Surrogate-model predictions

When the Zn_Si-Na_i complex in HfSiO4 in I41/amd is calculated with surrogate HSE06, the binding energy (positive if they attract) (Zn_Si(-1) + Na_i(+1) → Zn_Si–Na_i(0)) is 0.9 eV.
We ran estimated HSE06 on S on As's site next to interstitial Li in zinc-blende GaAs and found that its binding energy at E_F = the conduction band's bottom is -0.03 eV.
When barium on the zirconium site next to fluorine in place of one oxygen atom in monoclinic ZrO2 in P21/c is calculated with ML-estimated HSE06, the charge-conserving binding energy for Ba_Zr(0) + F_O(+1) → Ba_Zr–F_O(+1) is 0.61 eV.
When a nearest-neighbor pair of S substituting for O and C in place of one Al atom in sapphire (Al2O3) is calculated with ML-estimated HSE06, the complex binding energy, C_Al(0) + S_O(0) → C_Al–S_O(0) is 1.99 eV.
When a single Te atom replacing O with the Co_i defect as its nearest neighbour in orthorhombic Si2N2O is calculated with surrogate HSE06, the binding energy associated with Te_O(0) + Co_i(-1) → Te_O–Co_i(-1) is 1.13 eV.
We ran ML-HSE06 on substitutional Ti on the Si sublattice next to Zn replacing a C atom in 4H-SiC and found that its charge-conserving binding energy for Ti_Si(0) + Zn_C(+2) → Ti_Si–Zn_C(+2) is 0.84 eV.
We ran estimated HSE06 on substitutional B on the W sublattice paired with Mo on the W site in 2H-WS2 in P63/mmc and found that its charge-neutral pair binding energy is 0.01 eV.
When manganese in an interstitial position adjacent to vanadium in an interstitial position in calcium fluoride (CaF$_2$) in #225 is calculated with estimated hybrid DFT (HSE06), the binding energy (positive if they attract) (Mn_i(+3) + vanadium_i(+2) → Mn_i–vanadium_i(+5)) is -1.66 eV.
When the C_O-Fe_Ce pair in cubic CeO2 is calculated with ML-predicted HSE06, the binding energy (positive if they attract) (Fermi level at mid-gap) is 2.62 eV.
When a complex of an aluminum atom occupying a hafnium site and iron in place of one zirconium atom in Hf0.5Zr0.5O2 in hafnia's polar orthorhombic form, with Hf and Zr in alternate (001) planes is calculated with estimated HSE06, the complex binding energy with E_F at the conduction band's bottom is -0.16 eV.
We ran ML-HSE06 on an Al atom occupying a Ga site next to F replacing a Sb atom in zinc-blende GaSb in F-43m and found that its complex binding energy, Al_Ga(0) + F_Sb(0) → Al_Ga–F_Sb(0) is 0.55 eV.
We ran ML-estimated HSE06 on Be occupying one La site and the Cr_i defect on neighbouring sites in hexagonal La2O3 and found that its binding energy (positive if they attract) (Be_La(-1) + Cr_i(+3) → Be_La–Cr_i(+2)) is 1.86 eV.
We ran surrogate HSE06 on one Ca atom in place of a host Ga atom adjacent to a single Cu interstitial in beta-Ga2O3 in C2/m and found that its fixed-charge binding energy (q = +1) is 1 eV.
When N on S's site next to Na on Zn's site in zinc-blende ZnS in F-43m is calculated with ML-HSE06, the Fermi-level-dependent binding energy at mid-gap is -0.24 eV.
When the O interstitial and Zn at a site normally held by C side by side in diamond is calculated with ML-estimated HSE06, the binding energy at E_F = mid-gap is 2.13 eV.
We ran estimated HSE06 on In at a site normally held by Mo paired with Ta on the Mo sublattice at nearest-neighbour distance in 2H-MoS2 in P63/mmc and found that its binding energy at E_F = mid-gap is -0.72 eV.
We ran ML-HSE06 on a nearest-neighbor pair of Sn substituting for Zn and substitutional As on the In sublattice in InGaZnO4 in P2/m (an ordered alloy) and found that its charge-conserving binding energy for As_In(+2) + Sn_Zn(+2) → As_In–Sn_Zn(+4) is -0.98 eV.
When the 1NN complex of the F-on-Si substitution with Li at an interstitial site in silicon is calculated with ML-estimated HSE06, the binding energy associated with F_Si(-1) + Li_i(+1) + e⁻ → F_Si–Li_i(-1) is 1.46 eV.
When a complex of silver substituting for indium and sodium on the indium site in bixbyite In2O3 in Ia-3 is calculated with ML-HSE06, the binding energy of the neutral pair is 1.21 eV.
When the K interstitial neighboring the vanadium interstitial in alpha-quartz silicon(IV) oxide is calculated with ML-predicted HSE06, the Eb ((K(i)–vanadium(i))••• from K(i)• + vanadium(i)••, energy released on pairing) is -1.33 eV.
When Sc in place of one Al atom next to Ta at an Al site in zinc-blende AlAs is calculated with ML-estimated HSE06, the binding energy with the Fermi level at the valence band's top is 0.07 eV.
When the Mo_W-Co_i complex in 2H-WSe2 is calculated with ML-predicted HSE06, the fixed-charge binding energy for Mo_W(0) + Co_i(0) → Mo_W–Co_i(0) is -0.09 eV.
When a nearest-neighbor pair of Ti at a Hf site and Mo in place of one Hf atom in m-HfO2 is calculated with ML-HSE06, the fixed-charge binding energy for Mo_Hf(+2) + Ti_Hf(0) → Mo_Hf–Ti_Hf(+2) is 0.17 eV.
We ran ML-predicted HSE06 on the Hf_Ga-O_N pair in wurtzite GaN in P63mc and found that its binding energy (positive if they attract) (between neutral defects) is -0.25 eV.